Estimates from a network trained on simulations for known or invented materials (not simulated directly).

ML-r2SCAN+rVV10 run on Mn11Nb2Al8Cd11Te32 (Cm, monoclinic) finished: net spin moment = 0.00 μB/atom